Estimated by a model fitted to DFT

* LaCd(100) (Pm-3m) covered by Zr5Al3C(10-10) (P6_3/mcm): surrogate r2SCAN+rVV10 ideal work of separation 2.34 J/m^2
* TaIr3(110) (Pm-3m) covered by Co2B(211) (I4/mcm): surrogate r2SCAN+rVV10 ideal work of separation 4.82 J/m^2
* P63/mmc GaSe(0001) on Ama2 Sr2SnS4(010): surrogate r2SCAN+rVV10 ideal work of separation 0.25 J/m^2
* I4/mcm Cr5B3(001) on Pnma GeSe(001): surrogate r2SCAN+rVV10 (remark: this method failed a lab check: work of separation) ideal work of separation 3.57 J/m^2
* R-3c Ti2O3(11-20) on P6/mmm NbB2(10-11): surrogate r2SCAN+rVV10 ideal work of separation 1.77 J/m^2
* Ta2Te3(20-1) (C2/m) covered by NdGa2(0001) (P6/mmm): surrogate r2SCAN+rVV10 ideal work of separation 1.53 J/m^2
* Ti5Si4(001) (P4_12_12) covered by ScSi(001) (Cmcm): surrogate r2SCAN+rVV10 ideal work of separation 2.71 J/m^2
* RbAgO(110) (I4/mmm) covered by Si(110) (Fd-3m): surrogate r2SCAN+rVV10 ideal work of separation 0.81 J/m^2
* Te2SO7(110) (Pmn2_1) covered by GeO2(100) (P4_2/mnm): surrogate r2SCAN+rVV10 ideal work of separation 0.37 J/m^2
* Na(110) (Im-3m) covered by RhSi(110) (P2_13): surrogate r2SCAN+rVV10 ideal work of separation 1.53 J/m^2
* C(111) (Fd-3m) covered by Ni3B(001) (Pnma): surrogate r2SCAN+rVV10 (remark: this method failed a lab check: work of separation) ideal work of separation 5.32 J/m^2
* P4/mcc TaTe4(100) on I41/amd GdVO4(100): surrogate r2SCAN+rVV10 (remark: this method failed a lab check: work of separation) ideal work of separation 0.41 J/m^2